# A fitted model's guesses for known or invented materials

ML-r2SCAN+rVV10 run on orthorhombic AlO2(100) slab (Pnna) finished: estimated surface electronic gap = 3.69 eV
ML-r²SCAN run on orthorhombic Ba3CaO4(110) slab (Cmmm) finished: estimated surface electronic gap = 2.18 eV
ML-r²SCAN run on YMoN3 (Ama2), (100) surface finished: estimated surface electronic gap = 1.46 eV
ML-r²SCAN run on rhombohedral Mg4TeO6(11-20) slab (R-3c) finished: estimated surface electronic gap = 2.28 eV